formula	symmetry	functional	total (electronic + ionic) dielectric constant
Pu3Sn9Ge4O32	R-3	ML-DFT-r2SCAN	15.2